ML-r2SCAN predicts that intermetallic FeSr₂PdPt (No. 44) has a cohesive energy per atom with spin-orbit coupling (SOC) of 3.98 eV per atom.
ML-r2SCAN predicts that intermetallic Hf₆Nb₃ZnCu₈ (No. 132) has a cohesive energy per atom with spin-orbit coupling (SOC) of 4.99 eV per atom.
ML-r2SCAN predicts that Hf3Mg33Al2Zn3Hg3 (P4/mmm) has a cohesive energy per atom with spin-orbit coupling (SOC) of 2.03 eV per atom.
ML-r2SCAN predicts that In₁₄SiSn (No. 123) has a cohesive energy per atom with spin-orbit coupling (SOC) of 2.34 eV per atom.